Estimated by a model fitted to DFT

bixbyite In2O3, complex of P substituting for In and a Na interstitial / estimated HSE06 / energy lowering upon pairing, P_In(+1) + Na_i(+1) → P_In–Na_i(+2) 0.08 eV
germanium, interstitial F atom paired with Ni occupying one Ge site at nearest-neighbour distance / estimated HSE06 / binding energy in the neutral charge state 0.65 eV
baddeleyite-type HfO2, La on the Hf sublattice immediately neighbouring Na substituting for Hf / ML-predicted HSE06 / reaction energy gain for La_Hf(0) + Na_Hf(0) → La_Hf–Na_Hf(0) 0.99 eV
bixbyite Sc2O3, K substituting for Sc paired with Mg at a Sc site / ML-HSE06 / binding energy of the pair in charge state +1 1.13 eV
alpha-Al2O3 in R-3c, substitutional B on the Al site and As at a site normally held by O side by side / surrogate HSE06 / binding energy (positive if they attract) (Fermi level at the conduction band's bottom) 0.99 eV
3C-SiC, In on C's site next to a vacancy of C / ML-HSE06 / binding energy with pair and constituents neutral 3.04 eV
beta-Ga2O3 in C2/m, Cl on O's site next to Re on Ga's site / estimated HSE06 / binding energy (positive if they attract) (Cl_O(+1) + Re_Ga(+3) → Cl_O–Re_Ga(+4)) -1.48 eV
wurtzite GaN in P63mc, Zn substituting for Ga with Ta substituting for Ga as its nearest neighbour / ML-estimated HSE06 / stabilization energy of the pair in Ta_Ga(+2) + Zn_Ga(-1) → Ta_Ga–Zn_Ga(+1) 1.08 eV
Hf0.5Zr0.5O2 in hafnia's polar orthorhombic form, with Hf and Zr in alternate (001) planes, Cu on Hf's site next to interstitial O / ML-HSE06 / pair binding energy at total charge -5 -0.13 eV
zinc-blende GaP, Be at a Ga site next to S on the P site / ML-HSE06 / binding energy with the Fermi level at the conduction band's bottom 0.63 eV
2H-AlN, complex of Ag replacing an Al atom and substitutional Hf on the Al sublattice / estimated HSE06 / stabilization energy of the pair in Ag_Al(-1) + Hf_Al(+1) → Ag_Al–Hf_Al(0) 0.74 eV
rutile SnO2, Sr at a site normally held by Sn next to Na substituting for Sn / ML-HSE06 / binding energy of the complex formed via Na_Sn(0) + Sr_Sn(0) → Na_Sn–Sr_Sn(0) 2.29 eV
beta-Si3N4, Si on N's site next to Te on N's site / estimated HSE06 / reaction energy gain for Si_N(-1) + Te_N(+1) → Si_N–Te_N(0) 1.06 eV
silicon, manganese atom at an interstitial site paired with a manganese atom at an interstitial site / ML-estimated HSE06 / energy released by the reaction Mn_i(0) + Mn_i(+1) → Mn_i–Mn_i(+1) 1.04 eV
α-quartz SiO2, N on O's site next to Na on Si's site / ML-predicted HSE06 / reaction energy gain for N_O(0) + Na_Si(-2) → N_O–Na_Si(-2) 1.56 eV
wurtzite ZnO, nearest-neighbour configuration of Ag at a site normally held by Zn and a vacancy on the Zn sublattice / estimated HSE06 / E_B (neutral) 0.8 eV
cubic BN, nearest-neighbor pair of P in place of one N atom and a Be atom occupying a B site / ML-HSE06 / binding energy in the neutral charge state 1.15 eV
zircon, ZrSiO4, nearest-neighbor pair of Zn on the Zr site and a N atom occupying an O site / ML-predicted HSE06 / binding energy of the pair in charge state -1 1.39 eV
monoclinic ZrO2 in P21/c, Co_i-Cr_i complex / surrogate HSE06 / binding energy (positive if they attract) (Co_i(+2) + Cr_i(+3) → Co_i–Cr_i(+5)) -0.95 eV
cubic Y2O3, nearest-neighbour pair of the I_O substitutional defect and substitutional P on the O site / surrogate HSE06 / binding energy (positive if they attract) (Fermi level at the conduction band's bottom) 0.44 eV
rhombohedral LaAlO3, substitutional Na on the Al site paired with the O monovacancy at nearest-neighbour distance / ML-HSE06 / pair binding energy at total charge +3 0.76 eV
zinc-blende ZnSe, interstitial carbon beside a V_Zn vacancy / surrogate HSE06 / binding energy at E_F = the valence band's top 2.22 eV
rutile TiO2, Si on the O sublattice paired with the Co_i defect at nearest-neighbour distance / ML-predicted HSE06 / complex binding energy, Si_O(-1) + Co_i(+1) → Si_O–Co_i(0) 0.52 eV
C in Fd-3m, interstitial nitrogen beside an extra, interstitial beryllium atom / ML-HSE06 / binding energy, neutral complex from neutral partners 4.09 eV
zinc-blende GaAs in F-43m, Br_As substitution next to a Ni_i interstitial / estimated HSE06 / binding energy (positive if they attract) (Fermi level at mid-gap) 0.13 eV
zinc-blende InP, substitutional Li on the In sublattice beside substitutional Al on the In sublattice / estimated HSE06 / binding energy (positive if they attract) (Al_In(0) + Li_In(-1) → Al_In–Li_In(-1)) 0.04 eV
2H-MoS2, first-neighbour pair formed by an interstitial Ni atom and Mn at an interstitial site / ML-estimated HSE06 / binding energy (positive if they attract) (Fermi level at the valence band's top) -0.62 eV
bulk 2H-WS2, N_S substitution paired with antimony substituting for tungsten / surrogate HSE06 / binding energy of the 0 complex 0.34 eV
quartz-type GeO2, one W atom in place of a host Ge atom immediately neighbouring one In atom in place of a host Ge atom / estimated HSE06 / energy lowering upon pairing, In_Ge(-1) + W_Ge(+1) → In_Ge–W_Ge(0) 1 eV
cubic BAs in F-43m, Si_B-Cl_i pair / ML-predicted HSE06 / binding energy of the +2 complex -0.3 eV
wurtzite BeO, Ti-on-Be substitution paired with the V_O defect at nearest-neighbour distance / surrogate HSE06 / binding energy (positive if they attract) (Ti_Be(-2) + v_O(-2) → Ti_Be–v_O(-4)) 3.84 eV
zinc-blende ZnTe, Mg on Zn's site next to Mn on Zn's site / ML-HSE06 / pair binding energy (Mg_Zn(0) + Mn_Zn(0) → Mg_Zn–Mn_Zn(0)) 0.11 eV